Machine-learning estimates, not calculations

Task: estimate the ML-r2SCAN result for interstitial N atoms carrying total charge -1 in HfSiO4 (I41/amd) (zircon-type).
Answer: migration barrier 1.32 eV

Q: What does surrogate r2SCAN give for interstitial magnesium diffusion in SiC (F-43m) (3C, charge +2)?
A: The kinetic barrier to long-range diffusion is 2.57 eV.